Estimates, from a fitted model

For each compound: ML-estimated Debye temperature [K]; ML-estimated melting point [kelvins]; ML-estimated volume per atom [Å³]; ML-estimated bulk modulus [GPa]
TaGa2O6 552 1800 10.5 220
Hf<sub>0.7</sub>V<sub>0.3</sub>Re<sub>2</sub> 282 2900 16.1 290
Sr<sub>2</sub>CrWS<sub>0.2</sub>O<sub>5.8</sub> 465 2000 12.4 160
Y7Tb3 206 1600 33 40
LaTaOsAu 173 1900 20 130
Tm<sub>2</sub>Ca<sub>3</sub>Si<sub>3</sub>O<sub>12</sub> 562 2100 12.3 130
SiRh<sub>2</sub> 373 1900 13.1 230
Mn3RhSi 470 1600 13.4 130
RhPdTe5 213 1100 25 66
HfSnS4 229 1300 23 35
VTiEuHfNb 194 1400 21 73
Nd<sub>2</sub>Hf<sub>1.4</sub>Sn<sub>0.6</sub>O<sub>7</sub> 449 2300 13.6 170
Cu<sub>2</sub>H<sub>3</sub>C<sub>2</sub>SN<sub>3</sub>O<sub>5</sub> 279 560 11.4 23
Hf<sub>2</sub>Sc<sub>2</sub>Si<sub>2</sub>N 435 2300 16.5 150
AlCr<sub>3</sub>N 626 1700 11.3 190
NdCr<sub>2</sub>Si<sub>2</sub>N [#123] 474 1800 14.4 140
SmAl2Rh5 339 1900 15.4 170
Co<sub>6</sub>Mo<sub>6</sub>Ge [#227] 448 1700 13.0 280
Er2.95RhMg2.05 212 1200 24 61
Y<sub>2</sub>AlC<sub>4</sub> [#72] 513 2000 13.5 120
Sr<sub>2</sub>TeO 210 1900 27 51
CdCl [F-43m] 150 660 26 24
Ta<sub>0.9</sub>W<sub>0.1</sub> 267 3100 17.9 210
La<sub>3</sub>Ni<sub>1.89</sub>Sn<sub>6.65</sub>Ge<sub>0.35</sub> 252 1300 24 77
Ta<sub>5</sub>SiB<sub>2</sub> 439 3000 13.8 260
CuSi0.2Sb0.8Se2 212 850 23 45
Cr<sub>2</sub>NiAl 470 1700 12.5 140
Sr<sub>3</sub>Cr<sub>2</sub>(GeO<sub>4</sub>)<sub>3</sub> 510 1900 12.6 130
CdGeH12N3 [P21/m] 276 400 10.2 14
Sr<sub>3</sub>ZnIrS<sub>6</sub> 276 1500 22 67
LaBCo 280 1400 17.3 76
PdMnHf 259 1700 16.8 140